Estimates, from a fitted model

For each compound: ML-estimated volume resistivity [μΩ cm]; ML-estimated total thermal conductivity [W m⁻¹ K⁻¹]; ML-estimated bulk modulus [GPa]
B2 Nd1 O1 Rh2, 90 12.7 205
BaCo5Ge3P4, 76 12.5 117
Cd2Fe11, 27 31.4 127
Ba3 Ga1 N1, 370 1.13 28.9
Ag2 Eu1 P4, 220 1.37 55
Cr2 P2 Sr1, 51 18.5 71
NdAl0.92Si1.08, 58 4.22 88
B6 Fe2 Lu1, 72 18.0 221
Al1 La1 Sb1, 80 10.9 63
Ru0.77Cr1.23As, 310 3.76 156
EuDy2P4, 200 2.07 76
SrFe2Sb0.72P1.28, 120 3.39 70
Dy1 Os1 Si1, 130 9.4 151
CePt2B2C (I4/mmm), 79 14.9 201
Be1 Na2, 14 56 13.2
AlCa, 26 32.1 40.4